ML estimates for known or invented materials (not first-principles results):

ML-DFT-r2SCAN run on Sr2Mg8Zr3Sc5Au2 (P4mm) finished: estimated band gap = 0.0 eV
an ML model of the study of adsorption in HSE06 (starting from r²SCAN's structures) run on Ti5ZrC6 (P-3m1), (0001) surface finished: adsorption energy of N by HSE06 = -1.1 eV